Surrogate-model predictions

{"compound": "orthorhombic RuSb₂ (101) covered by cubic CaSe (100)", "method": "estimated r2SCAN+rVV10", "W_sep [J m-2]": 0.65}
{"compound": "cubic NaBr (100) covered by cubic Fe (111)", "method": "estimated r2SCAN+rVV10", "remark": "this method failed a lab check: work of separation", "W_sep [J m-2]": 0.48}
{"compound": "I4/mmm Pt2Si(101) on R-3m Pt2Te3(0001)", "method": "estimated r2SCAN+rVV10", "W_sep [J m-2]": 1.63}
{"compound": "rock-salt NbN (100) covered by cubic SrHg (100)", "method": "estimated r2SCAN+rVV10", "W_sep [J m-2]": 1.25}
{"compound": "K (110)–Ta-terminated ε-TaN-type TaN (0001) interface", "method": "estimated r2SCAN+rVV10", "remark": "this method has passed no lab check, and failed one on pairs that react", "W_sep [J m-2]": 1.67}
{"compound": "rhombohedral KLaTe₂ (0001) covered by hexagonal Nb₂GaC (0001)", "method": "estimated r2SCAN+rVV10", "remark": "this method failed a lab check: work of separation", "W_sep [J m-2]": 0.35}
{"compound": "Fd-3m LaMg2(111) on Pm-3m ScPt3(111)", "method": "estimated r2SCAN+rVV10", "W_sep [J m-2]": 3.16}
{"compound": "Fm-3m Pt(110) on Fd-3m YNi2(110)", "method": "estimated r2SCAN+rVV10", "W_sep [J m-2]": 5.03}
{"compound": "Pn-3m SiC2N4(110) on F-43m GaP(110)", "method": "estimated r2SCAN+rVV10", "W_sep [J m-2]": 0.33}